Values estimated by a neural network:

Calculations on ZnGa2O4(001) with an In(101) overlayer with ML-r²SCAN+rVV10 yield a spacing of 1.96 Å.
With ML-HSE, we obtain for Tl2As3PN6O4 (space group #2) a predicted least direct gap of 4.12 eV.
With ML-r²SCAN, we obtain for Ag3Si(NO3)F6 (space group #194) an elastic constant (C13) of 33 GPa.
With ML-r²SCAN, we obtain for NiCaGa4O8 (space group #44) an elastic constant (C44) of 60.3 GPa.